Estimates, from a fitted model

Columns: ML-estimated highest zone-centre phonon frequency [cm⁻¹]; ML-estimated bulk modulus B [GPa]; ML-estimated melting point [K]; ML-estimated linear thermal expansion coefficient [10⁻⁶ K⁻¹]; ML-estimated Debye temperature θ_D [kelvin]
K6YSb3H18O20: 2800 35.2 818 24 350
Bi4Ga2O9: 740 73 1269 9 290
cubic Pb2CoMoO6 (Fm-3m): 800 105 1301 13 280
Ca3WS6 (P21/c): 450 54 1505 14 290
Li2PtN2: 690 106 1231 17 410
Zr4AlO3: 510 175 2155 9 460
Zr6Ge7: 270 132 2073 10 400
W4N3: 620 401 2470 6.1 450
Gd3W(BrS2)3: 420 44.8 1330 15 210
NaTa(SiO3)3: 1200 73 1567 6.1 490
ZrGe3NCl13: 710 10.9 417 24 170
Ca2Ir2O7: 690 176 1695 8 440
Bi1.18K0.348Na0.812O4Sb0.66: 710 63 1213 16 300
AlSb0.5As0.5: 370 67 1493 4.4 340
SrZr2F10: 630 40.8 1073 12 310
Fe3Co2P4: 470 183 1415 11 570
Ca0.96Eu0.04B6: 1300 160 2528 4.7 810
RhC2Au: 1200 160 1365 9 300
Li3TaO8: 880 63 1062 29 420
GdSi6: 490 97 1274 7.9 460
TbCl3O9: 1100 30.9 565 34 260
hexagonal Ni6GeP2 (P-62m): 410 181 1375 14 360
Ag3I2Cl: 160 29.0 679 22 110
Cu0.08Pb0.92O: 530 32.1 1079 16 170